Machine-learning estimates, not calculations

| Compound | Method | Interfacial work of separation [J/m2] |
|---|---|---|
| monoclinic MoO2(010) covered by cubic LaSb(100) | ML-r2SCAN+rVV10 | 1.2 |
| tetragonal Bi2O2Te(103) covered by cubic GaAs(110) | ML-r2SCAN+rVV10 | 0.66 |
| tetragonal AgLaOS(001) covered by tetragonal AlInAs2(001) [zincblende (100)] | ML-r2SCAN+rVV10 | 1.73 |
| orthorhombic MgSiN2(010) covered by rhombohedral MgCN2(11-20) | ML-r2SCAN+rVV10 | 1.25 |